A machine-learned model estimated all of the following values to approximate the stated functional; they are not calculations or measurements. Some random noise has been added.

Method: ML-predicted HSE06; property: interstitial detachment energy (cost of moving the added interstitial far from the cluster, all species neutral); structure: one Fe atom in an interstitial position held at the vacancy-centred Te2V cluster in silicon; value: about 2.1 eV.
Note that the ML-predicted HSE06 pairwise binding energy for the W_i defect in the first coordination shell of substitutional Se on the Ge site in SiGe, ordered as zinc blende (the real alloy is random) (remark: all defects neutral) is 0.7 eV.
ML-predicted HSE06 predicts the binding energy (cost of moving the two defects far apart, all species neutral) for SiGe containing a single Ba atom replacing Si and Ca at a site normally held by Si as nearest neighbours to be 1.2 eV.
Result for the Li_i defect attached to a dopant-vacancy complex of composition Bi2V in Ge, ML-predicted HSE06 level, attachment energy (one extra neutral interstitial joining a neutral cluster, positive if bound): 1.2 eV.
